Values estimated by a neural network for possibly hypothetical materials (not first-principles results)

| formula | theory | remark | result |
|---|---|---|---|
| trigonal CuScS2 (11-20)/tetragonal Cu2ZnGeSe4 (101) interface | ML-r2SCAN+rVV10 with HSE06 band edges | - | VBM of CuScS2 relative to Cu2ZnGeSe4 -0.2 eV |
| P63mc CdS(11-20) on Ia-3 La2O3(110) | ML-r2SCAN+rVV10 with HSE06 band edges | - | VBM of CdS relative to La2O3 0.5 eV |
| trigonal SrMg2Sb2 (0001)/NaCl-type NaH (100) interface | ML-r2SCAN+rVV10 with HSE06 band edges | - | VBM of SrMg2Sb2 relative to NaH 2.5 eV |
| cubic CsCl (110)/cubic MgSe2 (110) interface | ML-r2SCAN+rVV10 with HSE06 band edges | - | VBM of CsCl relative to MgSe2 -2.3 eV |
| R-3m RbLaSe2(10-11) on Fm-3m NaBr(110) | ML-r2SCAN+rVV10 with HSE06 band edges | - | VBM of RbLaSe2 relative to NaBr 1.8 eV |
| triclinic In4Sn3O12 (01-1)/monoclinic Sr2B2O5 (001) interface | ML-r2SCAN+rVV10 with HSE06 band edges | - | VBM of In4Sn3O12 relative to Sr2B2O5 -0.2 eV |
| P-3m1 MgI2(0001) on Immm Sr2PdO3(101) | ML-r2SCAN+rVV10 with HSE06 band edges | - | VBM of MgI2 relative to Sr2PdO3 -3.0 eV |
| cubic InSb (110)/tetragonal CuGaS2 (103) interface, lattice match 2 | ML-r2SCAN+rVV10 with HSE06 band edges | - | VBM of InSb relative to CuGaS2 0.7 eV |
| tetragonal BaCu2O2 (001)/rhombohedral GeTe (11-20) interface | ML-r2SCAN+rVV10 with HSE06 band edges | - | VBM of BaCu2O2 relative to GeTe -0.8 eV |
| rhombohedral Sb2TeSe2 (0001)/cubic PbSe (111) interface, lattice match 2 | ML-r2SCAN+rVV10 with HSE06 band edges | - | VBM of Sb2TeSe2 relative to PbSe -0.8 eV |
| P42/mnm RuIn3(101) on Pca21 ZrO2(100) | ML-r2SCAN+rVV10 with HSE06 band edges | - | VBM of RuIn3 relative to ZrO2 4.0 eV |
| F-43m SiC(110) on F-43m BeTe(111)B, fit 2 | ML-r2SCAN+rVV10 with HSE06 band edges | - | VBM of SiC relative to BeTe -0.8 eV |
| SiO2 (101) (P41212)/rhombohedral KErS2 (10-14) interface | ML-r2SCAN+rVV10 with HSE06 band edges | 4f levels left out | VBM of SiO2 relative to KErS2 -2.9 eV |
| cubic ZrOS (100)/cubic perovskite RbCaF3 (100) interface | ML-r2SCAN+rVV10 with HSE06 band edges | - | VBM of ZrOS relative to RbCaF3 4.5 eV |
| Fm-3m SnTe(111) on P63/mmc BaNiO3(10-10) | ML-r2SCAN+rVV10 with HSE06 band edges | - | VBM of SnTe relative to BaNiO3 2.8 eV |
| trigonal Nd2O2Se (0001)/orthorhombic AlGaN2 (100) [wurtzite (11-20)] interface | ML-r2SCAN+rVV10 with HSE06 band edges | 4f levels left out | VBM of Nd2O2Se relative to AlGaN2 0.6 eV |
| cubic MgAl2O4 (110)/B1 LiF (100) interface | ML-r2SCAN+rVV10 with HSE06 band edges | - | VBM of MgAl2O4 relative to LiF 2.4 eV |
| F-43m BN(110) on Cmc21 Cs2Se3(010) | ML-r2SCAN+rVV10 with HSE06 band edges | - | VBM of BN relative to Cs2Se3 -3.2 eV |
| rhombohedral Y6WO12 (10-11)/trigonal Te (10-10) interface | ML-r2SCAN+rVV10 with HSE06 band edges | - | VBM of Y6WO12 relative to Te -2.9 eV |
| P4mm BaTiO3(100) on P42/mnm SnO2(100), fit 2 | ML-r2SCAN+rVV10 with HSE06 band edges | - | VBM of BaTiO3 relative to SnO2 0.9 eV |
| I41/amd TiO2(112) on P42/mnm MgTa2O6(101) | ML-r2SCAN+rVV10 with HSE06 band edges | - | VBM of TiO2 relative to MgTa2O6 -0.2 eV |
| cubic NaBr (100)/trigonal SrMg2N2 (0001) interface | ML-r2SCAN+rVV10 with HSE06 band edges | - | VBM of NaBr relative to SrMg2N2 -3.1 eV |
| Pmc21 AlGaN2(010) [wurtzite (10-10)] on Fd-3m Si(111) | ML-r2SCAN+rVV10 with HSE06 band edges | - | VBM of AlGaN2 relative to Si -2.2 eV |
| rhombohedral MgTiO3 (0001)/rhombohedral MoS2 (0001) interface | ML-r2SCAN+rVV10 with HSE06 band edges | - | VBM of MgTiO3 relative to MoS2 -0.8 eV |